Learned estimates of DFT results for real and hypothetical materials (not first-principles results).

We ran ML-r2SCAN meta-GGA on Li3Np3PO13 [P1, No. 1] and found that its bulk modulus (K) is 63 GPa.
When Zn4SiMo3Pd2Rh6 [R-3m] is calculated with ML-r2SCAN meta-GGA, the bulk modulus (K) is 219 GPa.